Estimates, from a fitted model

ML-estimated volume per atom [Å³/atom]:
P63/mmc PdScW 17.19
I4mm ZrGa2Ru 16.10
LiMn(CO3)F 10.83
NdC5MoH3SN8 14.44
BaGa2H10S9 17.58
K2MnP2H6O8 11.70
Y5V3S6O7 15.19
BIF6 15.01